# Values estimated by a neural network for possibly hypothetical materials (not calculations)

ML-r2SCAN+rVV10 run on amorphous Ba32Bi12.5Sc1.9O53.6 (remark: a learned potential made the glass) finished: Young's modulus = 36.1 GPa
ML-r²SCAN run on AlSiP3 [Pnma] finished: shear modulus of elasticity = 69 GPa